Crystal, Space group, Theory, Interband ε2 (0.5 eV)
tetragonal Ti4NiCu, No. 123, ML-r²SCAN, 58
hexagonal Sc6IrBi2, No. 189, ML-r²SCAN, 39.4